Estimated by a model fitted to DFT

* baddeleyite-type hafnium oxide, complex of Ni in an interstitial position and F in an interstitial position: estimated HSE06 binding energy (positive if they attract) (Fermi level at the host's own trapped hole's level) -0.55 eV